Approximate values from a learned model for known or invented materials.

## YAsSe [P-31m, #162]
ML-r²SCAN results
plasma frequency: 1.72 eV

## V6Si2ON [Fm-3m]
ML-r²SCAN results
plasma frequency: 3.25 eV